Estimates from a network trained on simulations for known or invented materials (not calculations)

amorphous Sc0.7Ca0.3O1.35 on GaN
functional: ML-r²SCAN with hybrid band edges
remark: a learned potential made the glass; this method failed a lab check
electron barrier: 1.73 eV

a-Ge0.9Zr0.1O2/GaN
functional: ML-r²SCAN with hybrid band edges
remark: a learned potential made the glass; this method failed a lab check
electron barrier: 1.11 eV

a-Hf0.6Ti0.4O1.45N0.36/4H-SiC
functional: ML-r²SCAN with hybrid band edges
remark: a learned potential made the glass; this method failed a lab check
electron barrier: -0.33 eV

a-Ta0.7Si0.3O0.66N0.66/4H-SiC
functional: ML-r²SCAN with hybrid band edges
remark: a learned potential made the glass; this method failed a lab check
electron barrier: 0.01 eV

a-Zr0.7Si0.3O1.22N0.52/Ge
functional: ML-r²SCAN with hybrid band edges
remark: a learned potential made the glass; this method failed a lab check
electron barrier: 1.85 eV

amorphous P0.8Dy0.2O1.67N0.42 on GaN
functional: ML-r²SCAN with hybrid band edges
remark: a learned potential made the glass; this method failed a lab check; 4f levels left out
electron barrier: 4.07 eV

a-Lu0.6Si0.4O1.7/InGaAs2
functional: ML-r²SCAN with hybrid band edges
remark: a learned potential made the glass; this method failed a lab check
electron barrier: 3.38 eV

a-Si0.8Be0.2O1.8/GaN
functional: ML-r²SCAN with hybrid band edges
remark: a learned potential made the glass; this method failed a lab check
electron barrier: 4.10 eV